Calculated results with some random noise added

ordered Hf0.5Zr0.5O2 (Pc), oxygen divacancy, ordered arrangement of the alloy atoms by approximate DFT-HSE06 → transition level below conduction band (+2/+1) 2.41 eV
Si-I, pair made of substitutional Se and substitutional B by approximate DFT-HSE06 → transition level below conduction band (+1/0) 0.26 eV